Predictions of a model fitted to DFT for known or invented materials.

Within ML-r²SCAN+rVV10, V$_{18}$Y$_{5}$CS$_{25}$ (P2/m) (300 K) is found to have a lattice thermal conductivity κ$_{l}$ in the absence of isotopic disorder of 5.0 W/m·K.